Within ML-HSE06, the Cs4ZnO3 (100) surface (P21/c) (from the bulk band edges) is found to have an E_vac − E_VBM of 2.4 eV.

Within ML-r²SCAN+rVV10, Rb2K3AgAs2 (C2/c) is found to have an average electron effective mass of 0.25 m₀.